Surrogate-model predictions

According to estimated r2SCAN+rVV10, a β-Co(100)/hexagonal K₃P(0001) stack (remark: this method failed a lab check: work of separation) has an ideal work of separation of 0.53 J m⁻².

At the estimated r2SCAN+rVV10 level, an orthorhombic Ba₂ZnSb₂(010)/t-HfO₂(001) stack shows an ideal work of separation of 0.85 J m⁻².